ML estimates for known or invented materials (not first-principles results).

junction between Hg0.5625Mg0.4375Te and Hg0.1875Cd0.8125S0.4375Te0.5625 grown on Hg0.3125Mg0.6875Te(001) | ML-HSE06 + spin-orbit coupling (remark: this method failed a lab check) | barrier height for electrons going from the first layer to the second layer -0.25 eV
junction between In0.5625Ga0.4375P and Al0.9375Ga0.0625As0.9375P0.0625 grown on GaP(001) | ML-HSE06 + spin-orbit coupling (remark: this method failed a lab check) | barrier height for electrons going from the first layer to the second layer -0.26 eV
junction between Hg0.1875Mg0.8125Te and Hg0.0625Mg0.9375Te grown on Zn0.375Cd0.625Te(001) | ML-HSE06 + spin-orbit coupling (remark: this method failed a lab check) | barrier height for electrons going from the first layer to the second layer 0.42 eV
junction between Pd0.875Sn0.125 and Si0.28125Ge0.71875 grown on Ge(001) | ML-HSE06 + spin-orbit coupling (remark: this method failed a lab check) | barrier height for electrons going from the first layer to the second layer 0.10 eV
junction between Al0.8125Ga0.1875P and In0.125Ga0.875As0.75P0.25 grown on GaAs(110) | ML-HSE06 + spin-orbit coupling (remark: this method failed a lab check) | barrier height for electrons going from the first layer to the second layer 0.10 eV
In0.375Al0.625As0.6875P0.3125/GaAs on In0.3125Al0.6875P(001) | ML-HSE06 + spin-orbit coupling (remark: this method failed a lab check) | barrier height for electrons going from the first layer to the second layer -0.04 eV
junction between Al0.9375Ga0.0625As and In0.0625Al0.9375As0.125P0.875 grown on GaAs(110) | ML-HSE06 + spin-orbit coupling (remark: this method failed a lab check) | barrier height for electrons going from the first layer to the second layer -0.25 eV
junction between In0.9375Al0.0625As0.6875Sb0.3125 and In0.1875Al0.8125As0.6875Sb0.3125 grown on InAs(001) | ML-HSE06 + spin-orbit coupling (remark: this method failed a lab check) | barrier height for electrons going from the first layer to the second layer 0.90 eV
junction between Hg0.4375Cd0.5625S0.0625Se0.9375 and Al0.1875Ga0.8125As0.3125Sb0.6875 grown on InP(110) | ML-HSE06 + spin-orbit coupling (remark: this method failed a lab check) | barrier height for electrons going from the first layer to the second layer 1.15 eV
junction between GaAs0.375Sb0.625 and GaP0.25Sb0.75 grown on GaP(001) | ML-HSE06 + spin-orbit coupling (remark: this method failed a lab check) | barrier height for electrons going from the first layer to the second layer -0.07 eV
Cd0.0625Mg0.9375Se/Cd0.5625Mg0.4375S on InP(001) | ML-HSE06 + spin-orbit coupling (remark: this method failed a lab check) | barrier height for electrons going from the first layer to the second layer -0.60 eV
Hg0.375Mg0.625Te/Cd0.6875Mg0.3125S0.25Te0.75 on Zn0.1875Cd0.8125Te(001) | ML-HSE06 + spin-orbit coupling (remark: this method failed a lab check) | barrier height for electrons going from the first layer to the second layer 0.00 eV